A fitted model's guesses for real and hypothetical materials

[ML-r2SCAN+rVV10 with HSE06 band edges] Pm-3n Mo3Ge(110) on P-4m2 InGaAs2(100) [zincblende (110)] (remark: this method failed a lab check): ΦBn = 0.07 eV
[ML-r2SCAN] orthorhombic CoSn2N3 (No. 36): shear modulus of elasticity = 38.4 GPa
[ML-r2SCAN] rhombohedral Ce2Cu5Zn2 (01-18) (No. 166): surface formation energy = 1.26 J m-2
[ML-r2SCAN] tetragonal Ba3NbO7 (No. 127): shear modulus of elasticity = 36.6 GPa